ML-DFT (r2SCAN) gives La8AuGa2 [C2/m] a modulus of rigidity of 14.2 GPa.
ML-DFT (r2SCAN) gives CuMnPd2 [No. 123] a modulus of rigidity of 60 GPa.